Provenance: each value below was estimated by a machine-learned model emulating the named method, and none was calculated or measured. Some random noise has been added.

Estimated HSE06 | a complex of Ru substituting for Ti and one Fe atom in an interstitial position at nearest-neighbour separation in rutile TiO2 | complex binding energy (sum of the two neutral formation energies minus that of the neutral pair) | about 3.1 eV
The estimated HSE06 pair binding energy (energy of the isolated neutral defects minus that of the neutral pair) for W substituting for B paired with the V_N defect at nearest-neighbour distance in bulk hexagonal BN is 3.83 eV.
For an interstitial W atom with Co on the Zr sublattice as its nearest neighbour in ZrO2, we find the estimated HSE06 neutral complex binding energy to be about 6.4 eV.
Entry for one H atom in place of a host O atom and one W atom in place of a host Be atom in adjacent positions in the BeO lattice: estimated HSE06 neutral-pair binding energy (positive when the pair is more stable than its separate neutral parts) = 4.68 eV.
[estimated HSE06] The binding energy (cost of moving the two defects far apart, all species neutral) for a vacancy on the O sublattice adjacent to F occupying one O site in rutile TiO2 is about 0.1 eV.
Result for the H-on-O substitution and a single Co interstitial side by side in Cu2O (Pn-3m), estimated HSE06 level, binding energy (separated minus paired, all defects neutral): about 1.4 eV.
The defect-pair binding energy obtained with estimated HSE06 for α-Al2O3 containing the V_Al defect and Cd occupying one Al site as nearest neighbours (remark: all defects neutral) is -0.75 eV.
According to estimated HSE06, the defect binding energy (pair and separate parts all uncharged, positive means bound) for the Nb-on-Zn substitution with an interstitial C atom as its nearest neighbour in wurtzite ZnO equals 2.6 eV.
The defect-defect binding energy that estimated HSE06 assigns to Nb at an interstitial site and a single Zn interstitial side by side in 4H-SiC (remark: all defects neutral) is 1.5 eV.
Result for the 1NN complex of substitutional Pd on the Ga site with a single Ru interstitial in zinc-blende GaSb, estimated HSE06 level, pair binding strength (energy by which the neutral pair lies below its separate neutral constituents): 0.66 eV.
In the estimated HSE06 description of interstitial Co immediately neighbouring one P atom in place of a host Se atom in zinc-blende ZnSe, the pairing energy (isolated neutral defects minus neutral pair, positive if bound) is about 2.77 eV.
Modelling a single P atom replacing S next to Cd occupying one Zn site in zinc-blende ZnS with estimated HSE06, one finds that the pair binding strength (energy by which the neutral pair lies below its separate neutral constituents) is about 1.11 eV.
The short answer is that the estimated HSE06 neutral complex binding energy for the nearest-neighbour configuration of substitutional Si on the O site and O at an interstitial site in La2O3 (P-3m1) is about 3.0 eV.
The pair binding energy (energy of the isolated neutral defects minus that of the neutral pair) that estimated HSE06 assigns to a single H atom replacing O as a nearest neighbour of a single Sb atom replacing La in La2O3 (P-3m1) is 3.2 eV.
